Learned estimates of DFT results.

Q: What does ML-r²SCAN give for CaCu2PdSi2 [P-3m1]?
A: The 550 nm reflectance is 62.2 %.